# Learned estimates of DFT results for possibly hypothetical materials

formula	space group	functional	formation energy from the elements [eV/atom]
Ca8Ga7MoO16	P1	ML-DFT-r2SCAN	-2.4